- Ba2SrCaLi (P4/mmm): ML-r2SCAN plasma frequency 1.96 eV
- GaAsSeS glass (atomic ratio Ga:As:Se:S = 6:24:10:60): an ML model of a learned potential density 3.02 g/cm³
- amorphous Nb0.9Ga0.1O2.4/SiGe interface: ML-r²SCAN with hybrid band edges (remark: a learned potential made the glass; this method failed a lab check) electron barrier 0.47 eV
- Ta19Si12La4.2O38.9N25.9 glass: an ML model of a learned potential density 6.09 g/cm³